Surrogate-model predictions

1. Pm-3m Ba3SnO(111) on Cmcm FeAl6(001): estimated r²SCAN+rVV10 W_sep 1.7 J/m2
2. Ca(110) covered by Zr₅Ge₃(101̄0): estimated r²SCAN+rVV10 W_sep 1.76 J/m2